Machine-learning estimates for materials that may not exist:

Calculations on rhombohedral Hf2 N1 Sn2 (space group R-3m, #166) with ML-r2SCAN meta-GGA yield a heat of formation of -0.82 eV per atom. With ML-r2SCAN meta-GGA, we obtain for monoclinic Ag10 H2 Hf1 Pt2 (space group Pm, #6) a heat of formation of -0.10 eV per atom. Calculations on tetragonal Nb2 Zr1 (space group I4/mmm, #139) with ML-r2SCAN meta-GGA yield a heat of formation of 0.05 eV per atom. Calculations on IrTi15Sn4O40 (space group P-1) with ML-r²SCANh yield a heat of formation of -2.92 eV per atom.